Machine-learning estimates, not calculations

zinc-blende SiGe, Sb_Si-H_i pair, an ordered alloy | ML-estimated HSE06 | binding energy of the pair in charge state 0: 0.55 eV
h-BN (P63/mmc), missing B atom paired with an extra, interstitial N atom | ML-estimated HSE06 (remark: shallow levels aren't counted) | location of ε(+1/0) above the valence band edge: 1.77 eV